All results below come from a machine-learned surrogate that estimates what the named method would give; none is a calculation or measurement. Some random noise has been added.

The surrogate r2SCAN+rVV10 number for the interfacial work of separation of the Co(0001)-on-MoSi<sub>2</sub>(001) interface carrying N impurities at 3.3e14 cm⁻² (remark: this method has passed no lab check, and failed one on pairs that react) is 3.18 J/m^2.
System: a film of Mo(110) on ScB<sub>2</sub>(10-11) with 11.9 atoms of N per square nanometre at the interface (remark: this method has passed no lab check, and failed one on pairs that react); functional: surrogate r2SCAN+rVV10; relaxed work of separation: 3.9 J/m^2.
The table lists the surrogate r2SCAN+rVV10 separation energy per unit area (after relaxation, impurity kept on the side that minimizes the energy) for Sb(0001) deposited over B at an areal density of 2.9 nm^-2 on Sc<sub>2</sub>O<sub>3</sub>(110) (remark: this method failed a lab check: a work of adhesion's change between two substrates) as about 0.9 J/m^2.
The surrogate r²SCAN data give the interfacial work of separation for the Ag(001)-on-WO<sub>2</sub>(111) interface carrying a sheet density of 8.2e14 B atoms per cm² (remark: not checked against measurements) as 0.8 J/m^2.
According to surrogate r²SCAN, the interfacial work of separation (both surfaces relaxed, impurity retained by the one that binds it more strongly) for baddeleyite-type HfO<sub>2</sub>(-111) covered first with 6.9 O atoms per square nanometre and then with Ni(001) (remark: not checked against measurements) equals 0.9 J/m^2.
